Values estimated by a neural network

amorphous Ga46In8Se46
functional: ML-r²SCAN+rVV10
remark: a learned potential made the glass
density: 5.13 g/cm³

a-SnO$_{2}$-Ga$_{2}$O$_{3}$-ZnO (molar ratio 70.7:19.8:9.6)
functional: ML-r²SCAN+rVV10
remark: a learned potential made the glass
density: 6.20 g/cm³

amorphous Hf53La36Y11 oxide
functional: ML-r²SCAN+rVV10
remark: a learned potential made the glass
density: 7.72 g/cm³

amorphous Fe$_{68}$Hf$_{16}$Co$_{16}$ alloy
functional: ML-r2SCAN
remark: a learned potential made the glass
density: 9.54 g/cm³

a-B$_{2}$O$_{3}$-TiO$_{2}$-CaO (molar ratio 29:56.8:14.2)
functional: ML-r²SCAN+rVV10
remark: a learned potential made the glass
density: 3.03 g/cm³

amorphous Al84B14Hf2 oxide
functional: ML-r²SCAN+rVV10
remark: a learned potential made the glass
density: 3.22 g/cm³

amorphous As9S68Te23
functional: ML-r²SCAN+rVV10
remark: a learned potential made the glass
density: 3.34 g/cm³

amorphous Ga23Ge39Te38
functional: ML-r²SCAN+rVV10
remark: a learned potential made the glass
density: 5.39 g/cm³